V₂Cs₄O₇ (C2/m, no. 12) was studied in ML-HSE06, where its electronic part of the relative permittivity (εel) equals 2.8.
Within ML-r2SCAN, the (110) face of BaZrTa₂O₈ (C2/m, no. 12) is found to have an E_vac − E_VBM of 7.0 eV.
Within ML-r2SCAN, the (10-10) face of Ti₃Y₆Sr₃B₂O₂₂ (P31m, no. 157) is found to have a surface energy γ of 1.1 J m⁻².
RhSnFeMn₇ (Ama2, no. 40) was studied in ML-r2SCAN, where its estimated energy gap equals 0.0 eV.
SnO₂-In₂O₃-MgO glass (molar ratio 49.1:22.7:28.2) was studied in ML-r2SCAN (remark: a learned potential made the glass), where its zero-frequency dielectric constant equals 15.
BaSnₓTi₁₋ₓO₃ (x = 0.5)/PbZrₓTi₁₋ₓO₃ (x = 0.5) on NdScO₃(001) was studied in an ML model of a dielectric-dependent hybrid + spin-orbit coupling (remark: this method failed a lab check), where its conduction band discontinuity ΔEc (positive if higher in PbZr₀.₅Ti₀.₅O₃) equals -0.6 eV.
Within ML-r2SCAN+rVV10, Ti₂InN(0001) (P6₃/mmc) on a CuGaS₂(110) (I-42d) substrate (remark: this method failed a lab check) is found to have a W_sep of 3.0 J m⁻².
ZnSiO3 (Pnma) was studied in ML-r2SCAN, where its heat of formation equals -2.3 eV/atom.
Within ML-r2SCAN, a neutral O vacancy in Ni3Ir7O20 (Cmm2) (O-rich) is found to have a ΔEf of 2.3 eV.
Within ML-r2SCAN with HSE06 band edges, a HfNi₂Ga contact on Cd₂SeTe(001) (remark: this method failed a lab check) is found to have a Schottky barrier to the conduction band of -0.1 eV.
Within ML-r2SCAN, the (001) surface of La2AgAuO6 (C2/m) is found to have an E_vac − E_VBM of 5.5 eV.
Within ML-HSE06, Ge3W4S11 (P3112) is found to have an estimated energy gap of 1.4 eV.
CdLi₂Si (F-43m, no. 216) was studied in ML-r2SCAN+rVV10, where its heat of formation equals -0.2 eV/atom.
Sr4FeNbO8 (Pca21) (at 300 K) was studied in ML-r2SCAN+U, where its isotopically pure lattice thermal conductivity equals 1.6 W/mK.
Within ML-r2SCAN+rVV10, Se₄₄Sb₄₁Al₁₅ glass (remark: a learned potential made the glass) is found to have a tensile modulus of 27 GPa.
Within ML-HSE06, on the structure from r2SCAN+U, FeSrP₂O₇ (P2₁/c, no. 14) is found to have an electronic part of the relative permittivity (εel) of 2.7.
Sc2VCo2 (C2/c) was studied in ML-r2SCAN, where its estimated energy gap equals 0.0 eV.
Within ML-r2SCAN, Ta₈Sc₇N₁₆ (R-3m, no. 166) is found to have a heat of formation of -1.7 eV/atom.
Within ML-r2SCAN+rVV10, 1L h-BN in contact with Ni(100) is found to have an unrelaxed separation energy per unit area of 0.8 J m⁻².
Within ML-r2SCAN+rVV10 with HSE06 band edges, a substitutional Li impurity at the Zn site in Zn₂HgMgSe₄ (I-42m, no. 121) (remark: further charges may be stable) is found to have a (0/-) CTL above the VBM of 0.2 eV.
Within ML-r2SCAN, CuSc7O12 (R-3) (remark: without LO-TO splitting) is found to have an ω_max(Γ) of 651 cm⁻¹.
Within ML-r2SCAN, the (010) face of Sc₄SbP₃O₁₂ (Pnma, no. 62) is found to have a surface energy γ of 0.6 J m⁻².
Within ML-r2SCAN, Nb₂TiC₃ (I4₁/amd, no. 141) is found to have an orientation-averaged linear expansion coefficient α(300 K) of 6 ppm/°C.
Within ML-r2SCAN+rVV10 with HSE06 band edges, F-43m InSb(100) on P-4m2 InGaP2(100) [zincblende (110)], fit 3 is found to have a valence band discontinuity ΔEv (positive if higher in InSb) of 0.7 eV.
The (130) face of LiAs₃O₈ (C2/c, no. 15) was studied in ML-r2SCAN+rVV10, where its surface energy γ equals 1.2 J m⁻².
Within ML-r2SCAN, In₃TlS₅ (C2/m, no. 12) is found to have a static dielectric constant ε0 of 27.
Within ML-r2SCAN+rVV10 with HSE06 band edges, an InGaP₂(100) (P-4m2) [zincblende (110)]/Si(100) (Fd-3m) junction, fit 3 is found to have a valence band discontinuity ΔEv (positive if higher in InGaP₂) of -0.3 eV.
The (0001) face of Tl₄O₄C (P-3m1, no. 164) was studied in ML-r2SCAN, where its E_vac − E_VBM equals 4.9 eV.
Ag₇Se₃F (P2/m, no. 10) was studied in ML-r2SCAN, where its estimated energy gap equals 0.0 eV.
Within ML-r2SCAN+rVV10 with HSE06 band edges, P42/mnm RuO2(100) on I-42d CuInTe2(110), fit 2 (remark: this method failed a lab check) is found to have a Schottky barrier to the conduction band of 0.6 eV.
Within ML-r2SCAN+rVV10, amorphous Ge29Se26Te45 (remark: a learned potential made the glass) is found to have a mass per unit volume of 5.0 g cm⁻³.
TiAl(101) on top of calcite-structured MgCO₃(10−14) was studied in ML-r2SCAN+rVV10 with HSE06 band edges, where its Schottky barrier to the conduction band equals 2.2 eV.